Au(111) on top of Ga-ended 211 MAX-type Ti2GaC(0001) by ML-r2SCAN+rVV10 (remark: this method failed a lab check) => separation work 2.54 J m⁻²
InAs/In0.0625Al0.6875Ga0.25As0.1875Sb0.8125 on In0.55Ga0.45As(001) by ML-HSE06+SOC (remark: this method failed a lab check) => E_v(InAs) - E_v(In0.0625Al0.6875Ga0.25As0.1875Sb0.8125) -0.32 eV
MnHf2Pb3O9 (Cm) by ML-DFT-HSE06 => optical permittivity ε_opt 5.22
MgGa2O4 (Fd-3m) by ML-DFT-HSE06 => optical permittivity ε_opt 3.33
non-crystalline silicon lanthanum scandium oxide (La/(Si+La+Sc) = 0.37, Sc/(Si+La+Sc) = 0.16) by an ML model of a learned potential => dens. 4.24 g/cm3
Cu3Au(111) on ZrO2(001) (tetragonal zirconia structure) by ML-r2SCAN+rVV10 with HSE06 band edges => n-type Schottky barrier 1.23 eV
FeMgAgO4 (Cmcm), Fe-on-Mg antisite defect (Fe_Mg) by ML-r2SCAN with HSE06 band edges (remark: further charges may be stable) => donor level (+1/0) above E_v 1.38 eV
non-crystalline silicon yttrium oxide (Y/(Si+Y) = 0.29) by ML-DFT-r2SCAN (remark: a learned potential made the glass) => predicted band gap including tail states 4.74 eV
Y4AlN3 (P63/mmc), (10-13) surface by ML-r2SCAN+rVV10 => surface formation energy 1.63 J m⁻²
NaS2Se4 (P-1), (001)-oriented surface by ML-RPBE => CH3 adsorption energy (RPBE) 1.32 eV
GaScO3 (Pbcn) by ML-DFT-HSE06 => optical permittivity ε_opt 3.77
ZrNi2Ga contact to AlN(0001) by ML-r2SCAN with HSE06 band edges (remark: this method failed a lab check) => n-type Schottky barrier 2.54 eV